Approximate values from a learned model (not calculations).

When substitutional P on the Si site in Ag₂ZnSiTe₄ (I4̄, tetragonal) is calculated with ML-r2SCAN+rVV10 with HSE06 band edges (remark: further charges may be stable), the (+1/0) donor level above the valence band is 0.71 eV.
We ran ML-DFT-r2SCAN on ScIr₄Zn₈ (I4/mmm, tetragonal) and found that its incompressibility is 154 GPa.
When the Si(001)/La₂Ni₃ interface is calculated with ML-r2SCAN with HSE06 band edges (remark: this method failed a lab check), the Schottky barrier Φn is 0.31 eV.
We ran ML-RPBE on a (001)-oriented Ga₁₃V₃ surface (I4/mmm, tetragonal) and found that its RPBE ΔE_ads(*O) is 0.10 eV.
When Ti on Sn's site in MgSnO3 (R-3) is calculated with an ML model of the study of a defect (r2SCAN, against HSE06's band edges, with one trapped carrier's self-interaction removed) (remark: further charges may be stable), the E_f(defect) at EF = (EV + EC)/2 for the most favorable chemical potentials is 0.29 eV.
We ran ML-DFT-PBEsol on Ga₄PtCu (R3̄m, rhombohedral) and found that its formation enthalpy is -0.30 eV atom⁻¹.
When the orthorhombic RuAs₂(010)/rhombohedral RbLaO₂(101̄4) interface, fit 3 is calculated with ML-r2SCAN+rVV10 with HSE06 band edges, the valence band offset of RuAs₂ with respect to RbLaO₂ is 0.48 eV.
We ran ML-DFT-r2SCAN on amorphous tellurium silicon hafnium oxide (Si/(Te+Si+Hf) = 0.22, Hf/(Te+Si+Hf) = 0.09) (remark: a learned potential made the glass) and found that its DC dielectric constant is 15.4.